Surrogate-model predictions

formula	functional	remark	work of separation [J/m²]
film of CuInTe$_2$(110) on Bi$_2$Te$_2$Se(0001)	ML-r2SCAN+rVV10	-	0.18
film of VP(10$\bar{1}$0) on Cu$_2$MgSiS$_4$(010)	ML-r2SCAN+rVV10	this method failed a lab check: work of separation	0.74
film of Nb$_3$Te$_4$(10$\bar{1}$0) on ZnSe(100)	ML-r2SCAN+rVV10	this method failed a lab check: work of separation	0.77
Ni(001) on PbF2(110) (fluorite structure)	ML-r2SCAN+rVV10	this method failed a lab check: a work of adhesion's change between two substrates	0.9
film of NbGe$_2$(10$\bar{1}$0) on CaZnF$_4$(101)	ML-r2SCAN+rVV10	this method failed a lab check: work of separation	1.45
I41/amd ThCl4(001) on P4/nmm PbClF(001)	ML-r2SCAN+rVV10	-	0.25
film of IrO$_2$(100) on AlGaN$_2$(110) [wurtzite (10-10)]	ML-r2SCAN+rVV10	this method failed a lab check: work of separation	1.83
Pnma MoGe2(101) on P-3m1 Ac2O3(0001)	ML-r2SCAN+rVV10	this method failed a lab check: work of separation	1.51
film of ErMg(100) on TaSb$_2$(001)	ML-r2SCAN+rVV10	-	3.07
film of PdCoO$_2$(0001) on ZrS$_3$(001)	ML-r2SCAN+rVV10	this method failed a lab check: work of separation	2.41
P63/mmc Nb2GaC(0001) on Pnma CaSnO3(001)	ML-r2SCAN+rVV10	this method failed a lab check: work of separation	3.91
P42/mnm TaO2(100) on R-3m BaTiF6(01-12)	ML-r2SCAN+rVV10	this method failed a lab check: work of separation	1.05